Surrogate-model predictions

estimated HSE gives Se on O's site next to Te on O's site in θ-Al2O3 (C2/m) a binding energy E_b for Se_O⁺¹ + Te_O⁺¹ -> (Se_O–Te_O)⁺² (positive if bound) of 1.22 eV.
ML-predicted HSE gives a pair made of Bi at a substitutional site and a Na interstitial defect in diamond cubic silicon a binding energy E_b for neutral defects (positive if bound) of 0.18 eV.
ML-estimated HSE gives interstitial Ga next to interstitial H in zinc-blende GaP (F-43m) a binding energy E_b for Gaᵢ⁺¹ + Hᵢ⁻¹ -> (Gaᵢ–Hᵢ)⁰ (positive if bound) of 1.53 eV.
surrogate HSE gives a pair made of a Si-on-Ge substitution and a Te-on-O substitution in argutite (germanium oxide) a binding energy E_b for Si_Ge⁰ + Te_O⁰ -> (Si_Ge–Te_O)⁰ (positive if bound) of 0.04 eV.
ML-HSE gives Ca on Zr's site next to P on Zr's site in monoclinic ZrO2 (P21/c) a binding energy E_b for neutral defects (positive if bound) of 3.79 eV.
ML-HSE predicts that a pair made of a F-on-O substitution and an In-on-Hf substitution in HfZrO₄ (HZO) (Pc) (an ordered alloy) has a binding energy E_b for Fermi level at the host's own trapped hole's level (positive if bound) of 0.1 eV.
ML-predicted HSE predicts that a pair made of a Mg-on-La substitution and a Li interstitial defect in rhombohedral lanthanum aluminum oxide has a binding energy E_b for Fermi level at the conduction band minimum (positive if bound) of 0.64 eV.
ML-predicted HSE predicts that a pair made of an As-on-O substitution and the O self-interstitial in hexagonal lanthanum(III) oxide (P-3m1) has a binding energy E_b for neutral defects (positive if bound) of 1.95 eV.